Surrogate-model predictions

{"compound": "sinoite (Si2N2O)", "system": "Ti_Si-P_Si associate", "method": "ML-HSE06", "remark": "shallow levels aren't counted", "ε(0/1+) − E_v [eV]": 3.51}